Estimates, from a fitted model

For each compound: ML-estimated unit-cell parameter a [angstroms]; ML-estimated formation enthalpy per atom [eV/atom]
hexagonal Y<sub>0.4</sub>Zr<sub>0.6</sub> (P6<sub>3</sub>/mmc), 4.213 -0.09
cubic NaTlF<sub>3</sub> (Fm-3m), 7.03 -2.3
cubic Nb<sub>0.88</sub>Al<sub>0.12</sub> (Im-3m), 5.606 -0.11
tetragonal PtP<sub>4</sub> (P4/nbm), 7.05 -0.53
cubic Mg<sub>0.4</sub>Sc<sub>0.6</sub>Rh<sub>1.25</sub>Sb (F-43m), 7.38 -0.9
SrPt2P2 (I4/mmm), 4.317 -0.9
hexagonal La<sub>4</sub>HgS<sub>6</sub>O (P6<sub>3</sub>mc), 9.94 -2.3
tetragonal CePr<sub>3</sub>(CoTe)<sub>8</sub> (I4/mmm), 4.931 -0.70
tetragonal BaGeIn<sub>3</sub> (I4mm), 5.080 -0.44
trigonal YbMn<sub>2</sub>SbP (P-3m1), 4.246 -0.76
rhombohedral Zr<sub>6</sub>MoI<sub>12</sub> (R-3), 10.62 -1.0
tetragonal CaNiB<sub>0.9603</sub>Ga<sub>0.0097</sub>N<sub>0.94</sub> (P4/nmm), 3.594 -0.9
hexagonal NaSrP (P6<sub>3</sub>/mmc), 6.91 -1.0
TbSCl (P4/nmm), 4.613 -2.5
rhombohedral K<sub>3</sub>Sb<sub>3</sub>As<sub>8</sub>P<sub>5</sub>O<sub>35</sub> (R32), 7.84 -1.9
hexagonal YMo<sub>6</sub>Ge<sub>6</sub> (P6/mmm), 5.848 -0.33
cubic C<sub>6</sub>CoFeK<sub>2</sub>O<sub>6</sub> (Fm-3m), 9.65 -1.0
Ga8C (I4/mmm), 8.97 0.01
tetragonal LuBNiN (P4/nmm), 3.471 -1.1
cubic Ce<sub>3</sub>O<sub>8</sub>Si (Fm-3m), 6.217 -3.6
La4DyIn8 (I4/mmm), 6.86 -0.61
tetragonal AgB<sub>3</sub>P<sub>2</sub>S<sub>10</sub> (I4<sub>1</sub>/a), 8.97 -0.40
hexagonal GdSi<sub>3</sub>Pt<sub>5</sub> (P6<sub>3</sub>/m), 8.50 -0.9
HgS0.7Se0.3 (F-43m), 6.175 -0.22